Estimates, from a fitted model

For each compound: ML-estimated formation enthalpy [eV/atom]; ML-estimated shear modulus G [gigapascals]; ML-estimated heat conductivity [W m⁻¹ K⁻¹]; ML-estimated atomic volume [Å³]
GdTe2 (gadolinium ditelluride) -1.3, 28.1, 15.2, 29.3
Nb3YRb3F21 -3.4, 10.6, 1.00, 17.21
Pt2Zn3 -0.50, 54, 69, 15.03
GdCl0.85Br0.15O -3.4, 41.3, 2.19, 17.68
Pm-3m Ga3Pt -0.45, 40.2, 17.0, 16.75
Cr2Ba2O5 -2.7, 54, 2.70, 14.58
Ga2Te -0.27, 20.8, 13.8, 25.3
Zr3F8 -3.6, 32.1, 3.14, 14.37
ZnNa2O2 -1.6, 30.7, 4.48, 13.49
SnAs2 -0.08, 30.0, 15.0, 23.0
Eu5Ge3 -0.8, 24.7, 1.36, 29.5
AgSbO2 -1.0, 17.5, 1.34, 16.15
Ni2HfGe2 -0.58, 51, 24.7, 14.49
BrCl3 (bromine trichloride) -0.15, 4.41, 1.06, 28.9
EuAu4 -0.47, 25.7, 49.1, 20.6
P4_2/mnm Al2Yb3 -0.36, 23.5, 3.61, 27.7
ClF2NaO2 -1.0, 9.2, 1.11, 14.66
B12N -0.21, 188, 37.8, 7.29
Aea2 B10La7 -0.48, 58, 18.0, 16.97
P21/m HoSe9Ta3 -1.0, 27.1, 1.13, 23.0
Sn2La2Se7 -1.3, 23.7, 0.72, 26.6
Co2La -0.10, 26.5, 11.4, 16.89
Fm-3m DyCl2 -2.3, 15.8, 7.7, 25.4
HgC4Br6 0.12, 4.32, 1.21, 26.3
MgZrI6 -1.1, 8.6, 0.74, 37.6
Sn3Ag2MnBa2S8 -1.0, 20.5, 0.51, 24.3
RhDy3Na4O8 -2.6, 54, 1.93, 12.81
P2_1/c Li3F8 -1.6, 13.4, 2.30, 10.86
Cd4Si3C 0.15, 32.9, 14.3, 18.85
Ir3Co 0.01, 173, 69, 13.49
AuV2 -0.06, 68, 19.2, 14.74
Nb6Ti -0.04, 34.5, 23.7, 17.96